Estimates, from a fitted model

ML-estimated bandgap [eV]
LuBiO3, 2.9
Lu0.7Ga0.3AsO0.05, 0.72
C0.2N0.8, 4.6
Rb2RhC2, 2.1
SrSI, 2.9
CdGa8Te13, 1.3
VSnTe6, 0.32
PrB(SbO4)2, 3.4
Ga15AlAs12N4, 1.2
SrCo2O4, 1.4
In0.98Ga0.02Te, 0.38
Ir0.6499Cr0.0201Se2, 0.62
Sr3Se2.7Cr0.3ClO8, 3.3
LiYS1.96O0.04, 3.6
hexagonal PdS1.9O0.1 (No. 194), 0.9
Ag2Cr0.97Al0.03O4, 1.7